Estimated by a model fitted to DFT

monoclinic HfO₂, complex formed by tungsten replacing hafnium and titanium replacing hafnium
functional: ML-HSE06
Eb for Fermi level at the host's own trapped hole's level (isolated defects minus complex): 0.02 eV

α-Al₂O₃ [R-3c], complex formed by an interstitial nickel atom and tantalum replacing aluminum
functional: ML-estimated HSE06
remark: shallow levels aren't counted
E(3+/2+) - E_VBM: 2.84 eV